# Properties predicted by machine learning (not calculations)

We ran ML-r2SCAN+rVV10 with HSE06 band edges on Pnma SrRuO3(010) on Pa-3 RuSe2(100) (remark: this method failed a lab check) and found that its n-type SBH is -0.13 eV.